{"formula": "intermetallic BaAlIn6 (112)", "sg": "#123", "xc": "ML-DFT-r2SCAN", "surface energy per unit area [J/m^2]": 0.50}